Surrogate-model predictions for real and hypothetical materials (not first-principles results):

## amorphous Hf80Sc12Zr8 oxide
ML-r2SCAN+rVV10 results
remark: a learned potential made the glass
tensile modulus: 149 GPa

## a-Sn₁₂Te₈₈
ML-r2SCAN+rVV10 results
remark: a learned potential made the glass
tensile modulus: 21.3 GPa

## a-Si₄₅B₄₈O₇ (ρ = 2.184 g/cm³)
ML-r2SCAN+rVV10 results
remark: a learned potential made the glass
tensile modulus: 134 GPa

## Fe₆₄Co₁₄Nb₁₂Ta₁₀ metallic glass
ML-r2SCAN results
remark: a learned potential made the glass; the modulus is about 15% above a fully relaxed glass's
tensile modulus: 148 GPa

## a-Al₀.₅₄Si₀.₄₆O₀.₆₉₂N₀.₆₉₂
ML-r2SCAN+rVV10 results
remark: a learned potential made the glass
tensile modulus: 186 GPa

## amorphous 87ZrO₂·13BaO
ML-r2SCAN+rVV10 results
remark: a learned potential made the glass
tensile modulus: 116 GPa

## Bi₆₂Si₃₈ metallic glass
ML-r2SCAN+rVV10 results
remark: a learned potential made the glass
tensile modulus: 34.3 GPa

## a-As₃₃Te₅₃Se₁₄
ML-r2SCAN+rVV10 results
remark: a learned potential made the glass
tensile modulus: 18.2 GPa

## a-Si₃₅B₆N₄₂H₁₇ (at.%, ρ = 3.464 g/cm³)
ML-r2SCAN+rVV10 results
remark: a learned potential made the glass
tensile modulus: 375 GPa

## La₇₅Sb₂₅ metallic glass
ML-r2SCAN+rVV10 results
remark: a learned potential made the glass
tensile modulus: 38.2 GPa

## amorphous N59C29H12 at 2.535 g/cm³
ML-r2SCAN+rVV10 results
remark: a learned potential made the glass
tensile modulus: 243 GPa

## amorphous Ti69Zr31 oxide
ML-r2SCAN+rVV10 results
remark: a learned potential made the glass
tensile modulus: 130 GPa

## a-Ge₃₉Te₄₇S₁₄
ML-r2SCAN+rVV10 results
remark: a learned potential made the glass
tensile modulus: 24.2 GPa

## amorphous Ir32Hf26Zr22Si20 oxynitride with 9% N
ML-r2SCAN+rVV10 results
remark: a learned potential made the glass
tensile modulus: 113 GPa

## amorphous Ge28Sb11Te61
ML-r2SCAN+rVV10 results
remark: a learned potential made the glass
tensile modulus: 23.1 GPa

## amorphous Al40Ge31Ni29 oxynitride with 32% N
ML-r2SCAN+rVV10 results
remark: a learned potential made the glass
tensile modulus: 130 GPa

## amorphous Ge84W12Ga4 oxide
ML-r2SCAN+rVV10 results
remark: a learned potential made the glass
tensile modulus: 41.5 GPa

## amorphous B54Li26Al20 oxide
ML-r2SCAN+rVV10 results
remark: a learned potential made the glass
tensile modulus: 57 GPa

## amorphous P75Co25 oxynitride with 50% N
ML-r2SCAN+rVV10 results
remark: a learned potential made the glass
tensile modulus: 122 GPa

## amorphous Fe65Nb18Ti17 oxide
ML-r2SCAN+rVV10 results
remark: a learned potential made the glass
tensile modulus: 98 GPa

## amorphous Te33Ge13S20Se34
ML-r2SCAN+rVV10 results
remark: a learned potential made the glass
tensile modulus: 15.7 GPa

## amorphous As54Ga17Sb8Se21
ML-r2SCAN+rVV10 results
remark: a learned potential made the glass
tensile modulus: 35.8 GPa

## amorphous 48.7Ga₂O₃·17.4Al₂O₃·26.1SiO₂·7.8In₂O₃
ML-r2SCAN+rVV10 results
remark: a learned potential made the glass
tensile modulus: 110 GPa

## a-In₁₂Al₁₀Pb₆Se₇₂
ML-r2SCAN+rVV10 results
remark: a learned potential made the glass
tensile modulus: 22.7 GPa

## a-Zr₀.₅₂Hf₀.₄₂Ba₀.₀₆O₁.₂₉₃N₀.₄₃₁
ML-r2SCAN+rVV10 results
remark: a learned potential made the glass
tensile modulus: 139 GPa

## amorphous 77.3SiO₂·8.8Al₂O₃·12.2CaO·1.7P₂O₅
ML-r2SCAN+rVV10 results
remark: a learned potential made the glass
tensile modulus: 69 GPa

## a-Si₁₈C₅₀N₂₂H₁₀ (at.%, ρ = 2.088 g/cm³)
ML-r2SCAN+rVV10 results
remark: a learned potential made the glass
tensile modulus: 143 GPa

## a-Hf₄₉C₄₆H₅ (ρ = 2.329 g/cm³)
ML-r2SCAN+rVV10 results
remark: a learned potential made the glass
tensile modulus: 197 GPa

## Co₇₇Zr₁₃Ta₁₀ metallic glass
ML-r2SCAN results
remark: a learned potential made the glass; the modulus is about 15% above a fully relaxed glass's
tensile modulus: 145 GPa

## amorphous 42.6SiO₂·18.3In₂O₃·23.7TiO₂·15.4ZnO
ML-r2SCAN+rVV10 results
remark: a learned potential made the glass
tensile modulus: 90 GPa

## amorphous 60Ta₂O₅·24TiO₂·16GeO₂
ML-r2SCAN+rVV10 results
remark: a learned potential made the glass
tensile modulus: 92 GPa

## amorphous 70.1SiO₂·21.4P₂O₅·8.4Al₂O₃
ML-r2SCAN+rVV10 results
remark: a learned potential made the glass
tensile modulus: 61 GPa